A fitted model's guesses for real and hypothetical materials:

We ran ML-r2SCAN+rVV10, with HSE06's ε∞ on Mn6Sb2S9 (P-31m) and found that its static dielectric constant is 43.1.

We ran ML-r2SCAN and r2SCAN+rVV10 on orthorhombic SnBr₂ (tin(II) bromide) (Pnma) and found that its static dielectric constant is 35.6.

We ran ML-PBEsol+U on cubic FeN (iron mononitride) (F4̄3m) and found that its static dielectric constant is 23.6.

When Na2Sn3ON2 (P1) is calculated with ML-r2SCAN and r2SCAN+rVV10, the static dielectric constant is 12.0.

When monoclinic CsGaP₂ (P2₁/c) is calculated with ML-DFT (r2SCAN), the static dielectric constant is 10.7.

When monoclinic C₇H₃AgN₂O₆ (P2₁/c) is calculated with ML-DFT (r2SCAN), the static dielectric constant is 5.89.

We ran ML-DFT (r2SCAN) on orthorhombic Ba₂Zn(PO₄)₂ (Pbcn) and found that its static dielectric constant is 8.8.

We ran ML-DFT (r2SCAN) on monoclinic Sr₂V₂O₇ (strontium pyrovanadate) (C2/m) and found that its static dielectric constant is 8.7.

We ran ML-DFT (r2SCAN) on tetragonal LaVO₄ (lanthanum vanadate) (I4₁/amd) and found that its static dielectric constant is 11.9.

When Y4MnOSe6 (P63mc) is calculated with ML-r2SCANh, the static dielectric constant is 22.0.

We ran ML-DFT (r2SCAN) on TlHCl2 (I4/mcm) and found that its static dielectric constant is 25.2.

When hexagonal Sr₅Cr₃O₁₃ (P6₃/m) is calculated with ML-r2SCAN and HSE06, the static dielectric constant is 11.7.

We ran ML-r2SCAN+rVV10 on tetragonal Na₂ZnI₄ (I4̄2m) and found that its static dielectric constant is 5.88.

We ran ML-DFT (r2SCAN) on HfTi2O6 (Pbcn) and found that its static dielectric constant is 47.8.

When Sn5TeSe4 (I4) is calculated with ML-r2SCAN+rVV10 and HSE06, the static dielectric constant is 135.

When Pr2SiO4(CN2) (P-1) is calculated with ML-DFT (r2SCAN), the static dielectric constant is 12.4.

We ran ML-r2SCAN and r2SCAN+rVV10 on K2TiS3 (C2/c) and found that its static dielectric constant is 11.9.

When SrBeS2 (I-42d) is calculated with ML-DFT (r2SCAN), the static dielectric constant is 11.8.

We ran ML-DFT (r2SCAN) on monoclinic CuInAs₂O₈ (C2/c) and found that its static dielectric constant is 10.6.

We ran ML-PBEsol+U on low-temperature orthorhombic La₂NiO₄ and found that its static dielectric constant is 37.6.

We ran ML-r2SCAN and r2SCAN+rVV10 on monoclinic PdCS₃ (C2/m) and found that its static dielectric constant is 7.5.

When CaZrTeO6 (P-31c) is calculated with ML-DFT (r2SCAN), the static dielectric constant is 11.9.

We ran ML-r2SCAN, with HSE06's ε∞ on monoclinic TiSnO₄ (P2/c) and found that its static dielectric constant is 26.8.

We ran ML-DFT (r2SCAN) on Sr8Al7Sn7H9 (P21) and found that its static dielectric constant is 19.4.

When triclinic C₁₂H₁₀Cl₂HgZr₂O₄ (P1̄) is calculated with ML-r2SCAN and r2SCAN+rVV10, the static dielectric constant is 5.12.

We ran ML-DFT (r2SCAN) on monoclinic H₂O (water) (C2) and found that its static dielectric constant is 4.42.

We ran ML-DFT (r2SCAN) on tetragonal ordered Ca₀.₅Sr₀.₅TiN₂ (P4mm) and found that its static dielectric constant is 29.1.

When triclinic Rb₃Ca₄Sn₃PS₂Br₁₀ (P1) is calculated with ML-r2SCAN0, the static dielectric constant is 11.3.

When cubic LiMgP (F4̄3m) is calculated with ML-DFT (r2SCAN), the static dielectric constant is 10.9.

When trigonal MgCa₂Te₃ (P3̄m1) is calculated with ML-r2SCAN and r2SCAN+rVV10, the static dielectric constant is 13.6.

We ran ML-r2SCAN0 on monoclinic ScNbO₄ (scandium niobate) (C2/m) and found that its static dielectric constant is 16.3.

We ran ML-DFT (r2SCAN) on monoclinic CdBi₂O₄ (C2/m) and found that its static dielectric constant is 28.6.